Surrogate-model predictions for possibly hypothetical materials:

At the ML-r2SCAN+rVV10 level, AgScO2 (11-20) (R-3m) on a TiIr3 (111) (Pm-3m) substrate (remark: this method failed a lab check) shows a work of separation W_sep of 2.3 J/m². At the ML-HSE06 level, O6 Pb3 Ti1 (space group Cmc21, orthorhombic) shows an ε_inf of 5.4. According to ML-PBEsol, LaYNi6 (space group Fm-3m) has an intrinsic resistivity at 300 K of 22 micro-ohm cm. At the ML-r2SCAN+U level, Cr2 Ga1 Na1 O4 (space group P-3m1, trigonal) shows a formation energy per atom of -2.0 eV atom⁻¹. According to ML-r2SCAN with HSE06 band edges, Ti3Au/N-terminated diamond (001) (remark: this method failed a lab check) has an electron Schottky barrier of 3.4 eV. According to ML-r2SCANh, Al1 As2 Mg1 Si1 Te1 (space group C2221, orthorhombic) has a total (electronic + ionic) dielectric constant of 9. At the ML-r²SCAN level, Sc8TlCo9Ni2Ge4 (space group Imm2) shows a formation energy per atom of -0.5 eV atom⁻¹. At the ML-r²SCAN level, crystalline Nb3RuN4 on amorphous ZrO2 with 7 O/nm² between them (remark: a learned potential made the glass) shows an ideal work of separation with unrelaxed surfaces of 4.1 J/m². At the ML-r²SCAN level, the neutral N vacancy in N1 Ni2 Si1 (space group Pnma, orthorhombic) (μ_N at the N-rich limit) shows an energy of formation of 0.8 eV. According to ML-r2SCAN+rVV10, Ba1 Ge1 Se4 Sr2 (space group Imma, orthorhombic) has a hole mass of 1.5 m₀. According to ML-r2SCAN on a learned potential's paths, Si migration by the interstitial mechanism in Ta7Tc6Si8 (space group P6/m) (path: the easiest) has a migration barrier E_m of 1.1 eV. According to ML-r²SCAN, amorphous Hf55Al45 oxynitride with 76% N (remark: a learned potential made the glass) has a static dielectric constant ε_0 of 19. At the ML-r2SCAN with hybrid band edges level, a-InO0.91P0.39/GaN (remark: a learned potential made the glass; this method failed a lab check) shows a conduction-band offset (In1O0.91P0.39 minus GaN) of -1.0 eV. According to ML-r²SCAN, the (22-3) surface of Bi2MnGaO6 (space group Cc) has a surface energy γ of 0.8 J/m². At the ML-r²SCAN level, the a-SiO2/a-HfO2 interface with Ta–Y oxide interlayer (cation ratio 50:50) (remark: a learned potential made the glass; this method failed a lab check; the HfO2 is largely crystalline) shows a threshold voltage shift of -0.19 V. At the ML-r²SCAN level, In1 Os3 Y2 (space group R-3m, rhombohedral) shows a formation energy per atom of -0.2 eV atom⁻¹.